Machine-learning estimates, not calculations

film of hexagonal WC (10-10) on orthorhombic AlTaO4 (010) / ML-predicted r²SCAN+rVV10 (remark: this method failed a lab check: work of separation) / interfacial work of separation: 1.36 J m⁻²